Cs₃Co₂F₇ in I4/mmm / ML-r2SCAN+U and HSE06 / static dielectric constant: 7
(111) Nb₁₃V₃ surface in Amm2 / ML-DFT (r2SCAN) / work function: 4.0 eV